Estimated by a model fitted to DFT

Ca-site Ge with an adjacent Ca vacancy in charge state 0 in fluorite CaF2 was studied in surrogate r2SCAN, where its migration energy equals 2.03 eV. Within ML-predicted r2SCAN, Sn atom at an interstitial site in charge state 0 in rock-salt MgO is found to have a diffusion barrier of 0.87 eV. Within ML-predicted r2SCAN, Cu on interstitial sites, q = +2 in SiO2 in P3221 (α-quartz) is found to have a migration barrier of 0.23 eV. Within surrogate HSE06, Te in interstitial configuration in the +2 charge state in θ-Al2O3 is found to have a long-range migration barrier of 0.96 eV.